Read every value below as a machine-learned estimate of what the stated method would give, not as a calculation or measurement. Some random noise has been added.

As for the O-B pair (O_i–B_i) in InP, the binding energy (> 0 is attractive) for neutral defects with ML-estimated HSE comes out at about 3.42 eV.
For the (Nbᵢ + Fe_C) complex in cubic diamond (carbon), the ML-estimated HSE binding energy (isolated defects minus complex) for neutral pair from neutral constituents is 6.2 eV.
Turning to the Ni₂Ga₃/Si(001) interface with a substitutional phosphorus atom (remark: an idealized interface), the ML-estimated r²SCAN segregation energy (dopant energy at the best interface site minus that inside the semiconductor) amounts to about -1.0 eV.
The interface segregation energy (lowest-energy interface site minus semiconductor bulk site) obtained with ML-estimated r²SCAN for a single carbon interstitial at the plane of contact between ZrGe₂ (C49) and Ge(001) (remark: an idealized interface) is -3.13 eV.
In ML-estimated r²SCAN, the relaxed film-substrate work of separation associated with the Mo(110)/polar orthorhombic hafnia-type ZrO₂(210) interface with 10.3 fluorine atoms per square nanometre (remark: not checked against measurements) is 1.0 J/m².
Within ML-estimated HSE, the pair dissociation energy (energy needed to split the neutral pair into isolated neutral defects) for the nearest-neighbour configuration of an extra zirconium atom on the monolayer and the vanadium adatom in 1L-MoTe₂ comes to about 2.05 eV.
In the case of the Au(111)/Ti-ended TiB₂(0001) junction incorporating a sheet density of 1.8e14 zirconium atoms per cm² (remark: this method has passed no lab check, and failed one on pairs that react), the separation energy per unit area (after relaxation, impurity kept on the side that minimizes the energy) from ML-estimated r2SCAN+rVV10 is 4.55 J/m².
Note that the ML-estimated HSE incremental interstitial binding energy for one boron atom in an interstitial position held at the vacancy-dopant cluster B2V in α-germanium (remark: all defects neutral) is 5.1 eV.
[ML-estimated HSE] The binding energy (positive if they attract) (between neutral defects) for the Cl_i-Hf_N associate in sinoite (Si2N2O) is about 2.6 eV.
We consider a F–Li defect pair (FSi–LiGe) in zincblende Si₀.₅Ge₀.₅ (F-43m, No. 216, ordered alloy structure), for which the ML-estimated HSE binding energy for neutral pair from neutral constituents (energy released on pairing) is about 3.57 eV.
In the ML-estimated HSE description of the Zn interstitial complexed with a substitutional La impurity (Znᵢ–La_Ge) in diamond-cubic germanium, the binding energy E_b (neutral pair from neutral constituents, positive = bound) is about 2.6 eV.
We report the ML-estimated HSE overall cluster binding energy (all species neutral, positive when more stable than the fully separated parts) for a monovacancy with two Be and two C substituted in its first shell in diamond cubic Si (Fd-3m) as about 4.3 eV.
